Output of a DFT surrogate for possibly hypothetical materials (not first-principles results)

compound & theory & remark & mean bond length [Å] \\
\hline
melt-quenched amorphous Al₀.₅₉Si₀.₄₁O₁.₃N₀.₂₇ & ML-r²SCAN+rVV10 & a learned potential made the glass & 1.757 \\
melt-quenched amorphous Si₀.₉₄B₀.₀₆O₀.₇₉N₀.₇₉ & ML-r²SCAN+rVV10 & a learned potential made the glass & 1.674 \\
amorphous Mo52B45Nb3 & ML-r2SCAN meta-GGA & a learned potential made the glass & 2.535 \\
amorphous S45P19In36 & ML-r²SCAN+rVV10 & a learned potential made the glass & 2.536 \\
amorphous Ge46P54 & ML-r²SCAN+rVV10 & a learned potential made the glass & 2.378 \\
a-W₆₈Nb₃₂ (at.%) & ML-r2SCAN meta-GGA & a learned potential made the glass & 2.928 \\
melt-quenched amorphous Ti₅₀Si₅₀ (2.277 g/cm3) & ML-r²SCAN+rVV10 & a learned potential made the glass & 2.344 \\
amorphous Fe74B23Nb3 & ML-r2SCAN meta-GGA & a learned potential made the glass & 2.470 \\